These calculated values have been blurred a little, so none is exact.

Checked the approximate r2SCAN+rVV10 with HSE06 band edges VBO (bottom layer − the top layer) for a CaI2/Bi2Se3 heterobilayer (remark: this method failed a lab check: barrier for holes) and got 0.70 eV.
Q: What is the approximate r2SCAN meta-GGA Em (3D, upper bound) for boron diffusing interstitially in orthorhombic yttrium(III) fluoride (q = +3)? A: about 1.44 eV.
In the approximate HSE06 hybrid DFT description of Si on Ga's site next to interstitial N in wurtzite GaN (P63mc), the E_CBM - E(2+/1+) is 1.9 eV.
The short answer is that the approximate HSE06 hybrid DFT E(1-/2-) - E_VBM for a complex of a carbon-for-sulfur substitution and an oxygen-for-sulfur substitution in tungstenite (tungsten(IV) sulfide) (P63/mmc) (remark: C_S–O_S(-1) has its parts in two layers) is 1.66 eV.
The predicted migration energy for two-dimensional diffusion in the (0 0 1) plane for Pd migration by the interstitial mechanism in BeO (P63mc, wurtzite, charge 0), using approximate r2SCAN meta-GGA, is 0.76 eV.
Result for Ta migration by the vacancy mechanism in TiO2 (P42/mnm, rutile, on Ti's site, paired with a vacancy of Ti, charge -3), approximate r2SCAN meta-GGA level, highest saddle-point energy for solute jumps: 1.81 eV.
The entry for a PdS2/PtS2 heterobilayer (remark: this method failed a lab check: barrier for holes) records the approximate r2SCAN+rVV10 with HSE06 band edges VBO (bottom layer − the top layer) as about -0.6 eV.
Property: metastable E_CBM - E(2+/1+); system: a complex of a fluorine-for-oxygen substitution and a fluorine-for-oxygen substitution in sinoite (disilicon dinitride oxide); approximate HSE06 hybrid DFT value: about 3.2 eV.
